Wherever a method is named below, the value is a machine-learned estimate of what it would give, not a calculation or measurement. Some random noise has been added.

For a single Li interstitial as a nearest neighbour of Sb substituting for Cd in zinc-blende CdTe (remark: all defects neutral), we find the ML-predicted HSE06 pairwise binding energy to be 0.4 eV.
What does ML-predicted HSE06 give for the complex binding energy (sum of the two neutral formation energies minus that of the neutral pair) of Ge containing the As_Ge substitutional defect and the Sn_Ge substitutional defect as nearest neighbours? 0.33 eV.
The table lists the ML-predicted HSE06 defect binding energy (pair and separate parts all uncharged, positive means bound) for the nearest-neighbour pair of a single Se atom replacing As and O on the As sublattice in zinc-blende BAs as about 1.36 eV.
In the ML-predicted r2SCAN description of the LaGe/Si(110) heterointerface hosting the B-on-Si substitution (remark: an idealized interface), the interfacial dopant segregation energy is about -0.80 eV.
ML-predicted HSE06 defect-defect binding energy for the first-neighbour pair formed by the Fe_Zr substitutional defect and the Pt_i defect in ZrSiO4 (remark: all defects neutral): 7.0 eV.
We report the ML-predicted HSE06 pair binding energy for interstitial S in the first coordination shell of one Au atom in an interstitial position in bulk 2H-MoS2 (remark: all defects neutral) as 0.9 eV.
Within the ML-predicted HSE06 approximation, the pair binding energy (energy of the isolated neutral defects minus that of the neutral pair) for the Fe_Si substitutional defect directly beside substitutional Ca on the Si site in SiGe (F-43m) takes the value about 0.7 eV.
System: the V_Ce defect and Al occupying one Ce site side by side in fluorite CeO2; functional: ML-predicted HSE06; binding energy (separated minus paired, all defects neutral): -0.1 eV.
Within the ML-predicted HSE06 approximation, the pair stabilization energy (energy saved by combining two neutral defects into a neutral complex) for interstitial Cr immediately neighbouring Cl substituting for Ge in Ge takes the value about 2.13 eV.
We consider one Mg atom in place of a host Si atom at an interface site in the Ga/Si(001) stack (remark: an idealized interface), for which the ML-predicted r2SCAN bulk-to-interface segregation energy is -2.45 eV.
